# Estimates from a network trained on simulations for possibly hypothetical materials (not calculations)

When Cs₁₂Pt₁₉Ca₅ (space group P6̄2m) is calculated with ML-r2SCAN, the bulk modulus B is 38.9 GPa. We ran ML-r2SCAN on Li₈Sb₂Te (space group Immm) and found that its bulk modulus B is 29.6 GPa. When MoTa₃ (space group Fm3̄m) is calculated with ML-r2SCAN, the bulk modulus B is 221 GPa. We ran ML-r2SCAN on Zn₂OCN₂ (space group Pnma) and found that its bulk modulus B is 90 GPa. When Mn₅La₂Ba₃O₂₀ (space group P2₁) is calculated with ML-r²SCAN+U, the bulk modulus B is 64 GPa. When Ga₂CuPC₄ (space group I4̄) is calculated with ML-r²SCAN+rVV10, the bulk modulus B is 196 GPa. We ran ML-r2SCAN on Ni₂Y₅Si (space group I4/mcm) and found that its bulk modulus B is 66 GPa. When MoW₂Fe₂O₁₂ (space group P1̄) is calculated with ML-r²SCAN+U, the bulk modulus B is 35.0 GPa. We ran ML-PBEsol on Mn₃Ni₄Zn (space group R3̄m) and found that its bulk modulus B is 178 GPa. We ran ML-r2SCAN on SnAu₄YSb₂Te₈ (space group C2/m) and found that its bulk modulus B is 52 GPa. When Sn₃CuCa (space group I4mm) is calculated with ML-r²SCAN+rVV10, the bulk modulus B is 59 GPa. When Ca2RuPtN (space group P4/mmm) is calculated with ML-r2SCAN, the bulk modulus B is 105 GPa. When BaLa3As3S (space group P63/mmc) is calculated with ML-r2SCAN, the bulk modulus B is 60 GPa. We ran ML-r2SCAN on In3Si (space group Pmm2) and found that its bulk modulus B is 47.2 GPa. We ran ML-r2SCAN on Ag₂In₃V₂EuCa (space group Pmm2) and found that its bulk modulus B is 62 GPa. When Sr2SnTe3F2 (space group Pnma) is calculated with ML-r2SCAN, the bulk modulus B is 35.2 GPa. We ran ML-r2SCAN on Tl₃P₅O₁₄ (space group P31m) and found that its bulk modulus B is 28.3 GPa. We ran ML-r²SCAN+rVV10 on PtRhSc₂ (space group P4/mmm) and found that its bulk modulus B is 156 GPa. We ran ML-r2SCAN on Ni8In3GaN2 (space group P21/m) and found that its bulk modulus B is 165 GPa. When ordered MgSn₀.₅Ge₀.₅O₃ (space group Pc) is calculated with ML-r2SCAN, the bulk modulus B is 179 GPa. We ran ML-r²SCAN+U+rVV10 on Si₁₄SnAu₄O₃₅ (space group C2) and found that its bulk modulus B is 46.6 GPa. When VTiSe₄ (space group C2/m) is calculated with ML-r²SCAN+rVV10, the bulk modulus B is 38.2 GPa. When FeMg₂LuY₆ (space group Cc) is calculated with ML-r2SCAN, the bulk modulus B is 42.9 GPa. When Ni₂Zr₆N (space group C2/m) is calculated with ML-r2SCAN, the bulk modulus B is 130 GPa. When Nb2MnFeRuP (space group P21/m) is calculated with ML-r2SCAN, the bulk modulus B is 202 GPa. When MgSc₄C₂Te (space group P6̄m2) is calculated with ML-r2SCAN, the bulk modulus B is 78 GPa. We ran ML-r2SCAN on MgNa₂Sr₃ (space group Cmmm) and found that its bulk modulus B is 13.1 GPa. We ran ML-PBEsol on InCuGd (space group P3) and found that its bulk modulus B is 80 GPa. When CsPbSb (space group C2221) is calculated with ML-r2SCAN, the bulk modulus B is 12.2 GPa. We ran ML-r2SCAN on Au₇Pd₅ (space group Immm) and found that its bulk modulus B is 168 GPa. When MnAu2Sn3 (space group P-4m2) is calculated with ML-r2SCAN, the bulk modulus B is 79 GPa. When TcSO₄·H₂O (space group C2/c) is calculated with ML-r²SCAN+U, the bulk modulus B is 50.5 GPa.